Compound & Space group & Theory & Birefringence at 589 nm \\
\hline
NbSe2PF & P-1 & ML-r²SCAN+rVV10 shifted to the HSE06 gap & 0.64 \\
triclinic Be2Cd2Ag4Pb2Se5S5 & P-1, #2 & ML-r²SCAN+rVV10 shifted to the HSE06 gap & 0.39 \\
orthorhombic RbNbSe6 & Pca21, #29 & ML-r²SCAN+rVV10 shifted to the HSE06 gap & 0.58 \\
tetragonal TiHg2Br8 & I422, #97 & ML-r²SCAN shifted to the HSE06 gap & 0.149 \\